Machine-learning estimates

Q: What does an ML model of the study of a defect (r²SCAN, against HSE06's band edges) give for interstitial H in LaTaO4 (space group P21/c) (remark: further charges may be stable)?
A: The defect formation energy at mid-gap under the most favorable growth conditions is 0.13 eV.